Estimates for ideal, clean interfaces

InSe(0001) (P6_3/mmc) grown on Ag2BaSnS4(100) by ML-predicted r²SCAN+rVV10 → work of separation W_sep 0.25 J/m2
Ta2Se3(10-1) grown on MgB2(10-11) by ML-predicted r²SCAN+rVV10 → work of separation W_sep 0.95 J/m2